Estimated by a model fitted to DFT

{"formula": "baddeleyite-type HfO2", "case": "nearest-neighbor As_Hf–Lu_Hf pair", "xc": "ML-predicted HSE06", "binding energy (neutral pair from neutral constituents, energy released on pairing) [eV]": 3.46}
{"formula": "wurtzite GaN", "sg": "#186", "case": "nearest-neighbor Sn_Ga–Te_N pair", "xc": "surrogate HSE06", "binding energy (p-type limit, E_F = E_v, energy released on pairing) [eV]": -0.94}